Machine-learning estimates, not calculations

Compound	Functional	Remark	Work of separation [J/m²]
Fd-3m magnesium scandium sulfide (110) grown on R-3m boron subphosphide (10-11)	ML-estimated r²SCAN+rVV10	-	1.23
barium (110)/tantalum hemicarbide (01−12) (anti-CdI2 type) interface	ML-estimated r²SCAN+rVV10	this method has passed no lab check, and failed one on pairs that react	1.76
Fm-3m TiN(100) on Cmcm NiB(111)	ML-estimated r²SCAN+rVV10	-	1.8
P6<sub>3</sub>/mmc cobalt (10-10) grown on Immm K<sub>2</sub>PtS<sub>2</sub> (011)	ML-estimated r²SCAN+rVV10	this method failed a lab check: work of separation	0.94
Pm-3m tetrairon nitride (100) grown on Pm-3m potassium magnesium hydride (100)	ML-estimated r²SCAN+rVV10	this method failed a lab check: work of separation	0.54
Cmcm tantalum monoboride (001) grown on Cc dicopper tin trisulfide (010)	ML-estimated r²SCAN+rVV10	this method failed a lab check: work of separation	2.7
Fm-3m Co<sub>2</sub>MnGa (110) grown on P4/mmm CoPt (100)	ML-estimated r²SCAN+rVV10	-	4.36
silver (001)/boron oxide (01−11) (trigonal boria type) interface	ML-estimated r²SCAN+rVV10	this method failed a lab check: a work of adhesion's change between two substrates	0.36
Fm-3m sodium chloride (110) grown on R-3 zinc hexafluorostannate (01-12)	ML-estimated r²SCAN+rVV10	-	0.6
I4<sub>1</sub>md niobium phosphide (103) grown on R-3m antimony (0001)	ML-estimated r²SCAN+rVV10	-	0.86
R-3m SmSI (0001) grown on Fd-3m carbon (111)	ML-estimated r²SCAN+rVV10	-	0.51
Pm-3m lanthanum tristannide (100) grown on Im-3m lithium (110)	ML-estimated r²SCAN+rVV10	-	1.55
Pm-3m YPd<sub>3</sub> (111) grown on P6/mmm YCu<sub>5</sub> (0001)	ML-estimated r²SCAN+rVV10	-	3.44
lithium (110)/lanthanum phosphate (001) (monazite type) interface	ML-estimated r²SCAN+rVV10	this method failed a lab check: a work of adhesion's change between two substrates	1.1
P4/mmm titanium aluminide (101) grown on I4<sub>1</sub>/amd tin (100)	ML-estimated r²SCAN+rVV10	-	2.2
R3m molybdenum disulfide (0001) grown on Cmc2<sub>1</sub> Mg<sub>2</sub>PN<sub>3</sub> (100)	ML-estimated r²SCAN+rVV10	-	0.47